Estimated by a model fitted to DFT

| formula | symmetry | system | method | remark | result |
|---|---|---|---|---|---|
| 2H-WSe2 | P63/mmc | Ca_W-Ti_W pair | surrogate HSE06 | shallow levels aren't counted | energy of the -2/-3 transition above the valence band top 1.34 eV |
| zinc-blende GaAs | F-43m | nearest-neighbor pair of a Co_i interstitial and gallium substituting for arsenic | estimated HSE06 | shallow levels aren't counted | ε(0/-1) referenced to the valence band edge 0.48 eV |
| crystalline InGaZnO4, with Ga and Zn ordered in rows | - | Mg on Zn's site next to Mn on In's site | ML-predicted HSE06 | - | binding energy (positive if they attract) (between neutral defects) 0.02 eV |
| CaF2 | Fm-3m | Lu on Ca's site next to Mo on Ca's site | estimated HSE06 | - | binding energy, neutral complex from neutral partners 1.34 eV |
| diamond-cubic Ge | Fd-3m | interstitial Mn immediately neighbouring Cl occupying one Ge site | estimated HSE06 | - | pair binding energy for a Fermi level at the valence band's top 0.47 eV |
| rhombohedral LaAlO3 | R-3c | first-neighbour pair formed by a single Sc atom replacing La and Ni occupying one La site | estimated HSE06 | - | complex binding energy, Ni_La(+1) + Sc_La(0) → Ni_La–Sc_La(+1) 0.21 eV |
| quartz-type GeO2 | - | Li occupying one Ge site next to substitutional Ti on the Ge site | ML-estimated HSE06 | - | binding energy (positive if they attract) (Li_Ge(+1) + Ti_Ge(+1) → Li_Ge–Ti_Ge(+2)) 1.07 eV |
| bulk hexagonal BN | - | B on the N sublattice paired with the Cd-on-B substitution at nearest-neighbour distance | surrogate HSE06 | shallow levels aren't counted | E(0/-1) − E_VBM 3.2 eV |
| β-Ga2O3 | - | complex of substitutional Ag on the Ga sublattice and W in place of one Ga atom | surrogate HSE06 | - | fixed-charge binding energy (q = +3) 0.37 eV |
| GaP | F-43m | vacancy-mediated Hf diffusion, zinc-blende, on Ga's site, paired with a vacancy of Ga, charge -2 | surrogate r2SCAN | - | migration enthalpy 2.11 eV |
| 4H-SiC | P63mc | single Sb atom replacing C next to the O_i defect | ML-HSE06 | - | binding energy (positive if they attract) (Sb_C(+2) + O_i(+1) → Sb_C–O_i(+3)) 0.16 eV |
| m-HfO2 | - | B_Hf-Cr_i pair | surrogate HSE06 | - | reaction energy gain for B_Hf(-2) + Cr_i(-1) → B_Hf–Cr_i(-3) 1.59 eV |
| diamond | - | O substituting for C and an extra Cl atom between lattice sites on neighbouring sites | surrogate HSE06 | shallow levels aren't counted | +1/0 level, VBM-referenced 2.18 eV |
| Si3N4 | P63/m | -2 state of C_N + V_N complex, β-phase | estimated r2SCAN | - | kinetic barrier to long-range diffusion 4.74 eV |
| fluorite CeO2 | - | Mg on Ce's site next to Si on Ce's site | estimated HSE06 | - | defect-pair binding energy for Mg_Ce(+1) + Si_Ce(+1) → Mg_Ce–Si_Ce(+2) 0.73 eV |
| ZrO2 | P21/c | +6 state of interstitial Te, monoclinic | ML-predicted r2SCAN | - | rate-limiting migration barrier 2.62 eV |